Estimates, from a fitted model

ML-estimated band gap E_g [eV]:
NaCu3S2 = 1.41
MgSiAg2Te4 = 1.77
HLi6PS5 = 3.49
TlAsPbS4 = 1.77
Na0.2Cs0.8B3P2S10 = 3.42
Zn0.52Mg0.48O = 4.49
CsCa0.9Sr0.1Cl3 = 7.98
Ba2Hg0.16Cd0.04B2S5.2 = 3.16
Y4Te3O4 = 1.30
Cl3H3NTe = 2.94
CsYb2CuSe4 = 1.29
Na2Sn6O13 = 3.86
ZnSb0.2V1.8O6 = 2.22
Cs0.2Rb0.8GeTaS5 = 1.93
Pb0.81Sr0.19Se = 0.68
La4Hg(SbS5)2 = 1.92
Cd0.92Cu0.08Cl2 = 3.97
BaYGe4N7 = 3.46
Zn2N6O11 = 3.65
Na9Cu5S3O18 = 2.58
As0.19GaSb0.81 = 0.65
NiSe0.05S1.95 = 0.46
Rb2In3AgSe6 = 1.71
GdYSb2O8 = 4.13
Bi1.6Sb0.4Te1.7Se1.3 = 0.21
Ag2CdSnO4 = 2.00
Sr1.94Sm0.06FeSbO6 = 2.37
ZnMnCr4S8 = 1.56
BaMg0.99Ca0.01H4 = 3.52
YbAsS4 = 1.91
P4/nmm SrCuSe0.1S0.9F = 3.03
Sn2.3Ge0.7S4 = 1.79